Surrogate-model predictions

1. Fdd2 PtF₄(010) on Cmc2₁ Mg₂PN₃(100): ML-predicted r2SCAN+rVV10 work of separation 2 J/m^2
2. I4/mmm Pt₂Si(101) on Im3̄m W(111): ML-predicted r2SCAN+rVV10 work of separation 3.9 J/m^2
3. Cmcm CaAg(010) on Fm3̄m LaMg₃(111): ML-predicted r2SCAN+rVV10 work of separation 1.4 J/m^2
4. P6₃/mmc ZrNi₃(101̄0) on I4/m Ta₄N₅(100): ML-predicted r2SCAN+rVV10 work of separation 3.3 J/m^2
5. Im3̄m Cr(100) on Im3̄m Cs(100): ML-predicted r2SCAN+rVV10 work of separation 0.6 J/m^2
6. P2₁/m HfS₃(001) on Ibam Ba₂ZnBi₂(010): ML-predicted r2SCAN+rVV10 work of separation 0.7 J/m^2
7. P3̄m1 Sc₂C(0001) on Fm3̄m K₂PtCl₆(111): ML-predicted r2SCAN+rVV10 (remark: this method failed a lab check: work of separation) work of separation 3 J/m^2
8. I4/m Nb₅Se₄(110) on P2₁/m NbSe₃(001): ML-predicted r2SCAN+rVV10 work of separation 0.7 J/m^2
9. Pnma LaYO3(001) on P21/m TiS3(10-1): ML-predicted r2SCAN+rVV10 work of separation 0.7 J/m^2
10. P6/mmm AlB₂(0001) on Pm3̄m TbHg(110): ML-predicted r2SCAN+rVV10 work of separation 3 J/m^2
11. R3̄m Sb₂Te₃(0001) on P3̄m1 SnS₂(0001): ML-predicted r2SCAN+rVV10 work of separation 0.2 J/m^2
12. I4₁md NbP(001) on I4/mmm Ba₂ZrO₄(001): ML-predicted r2SCAN+rVV10 (remark: this method failed a lab check: work of separation) work of separation 1.2 J/m^2